Estimates, from a fitted model

For each compound: ML-estimated thermal conductivity [W/(m K)]; ML-estimated bulk modulus K [GPa]; ML-estimated ΔH_f [eV/atom]; ML-estimated atomic volume [Å³]; ML-estimated characteristic Debye temperature [K]
GaSb$_{0.98}$Bi$_{0.02}$ = 17.9 56 -0.21 29 266
AgLaTe2 = 0.90 45 -1.2 30 188
Ag$_3$GeP$_7$ [No. 11] = 1.54 68 -0.09 19.3 321
ZnCoGe3CuO9 = 3.86 120 -1.7 11.2 454
SnCoLi = 12.8 65 -0.23 15.8 310
Si$_2$Na$_6$O$_7$ = 2.72 61 -2.5 12.8 508
Sr$_{0.53}$Ca$_{0.47}$F$_2$ = 4.32 73 -4.2 15.0 416
DyLi$_7$Si$_3$O$_{11}$ = 2.76 90 -3.0 10.4 620
BeHf$_2$Se$_5$ = 1.92 66 -1.4 22 240
AgI0.1Br0.9 = 0.427 37 -0.48 25 142
Y$_{10}$Ir$_{1.2}$Cd$_{2.8}$ = 0.92 57 -0.38 28 235
O$_7$ScSi$_2$Yb = 4.91 160 -3.5 12.0 558
K$_3$Sb$_3$SICl$_9$ = 0.404 15 -1.3 31 162
ScI$_3$ (scandium iodide) = 1.24 14 -1.4 38 134
Ag$_2$ZrBaSe$_4$ = 0.499 36 -1.2 27 164
LiCsSe = 1.00 21 -1.4 29 189
Na2GeTe3 = 0.70 19 -0.61 31 150
Si$_{0.026}$O$_{0.0483}$Ge$_{0.9177}$Sn$_{0.008}$ = 4.06 67 -0.08 22 313
ErBa$_4$B$_3$O$_{10}$ = 1.57 77 -3.2 15.0 336
InO$_{0.9}$Bi$_{0.1}$ = 3.03 100 -1.4 17.1 267
Ce$_{0.7}$Nd$_{0.3}$O$_{1.9}$ = 6.1 180 -3.8 13.9 430
HoPSe = 2.38 90 -1.6 21 309
EuP6Ru10 = 7.3 210 -0.62 14.0 361
CaNaSb = 2.18 33 -0.9 29 267